Estimates, from a fitted model

ML-estimated fusion temperature (Dy26 In9 Os8): 1735 kelvin
ML-estimated fusion temperature (Br6 Cl2 Cs3 Eu1 La1): 1030 kelvin
ML-estimated fusion temperature (MgO2): 2482 kelvin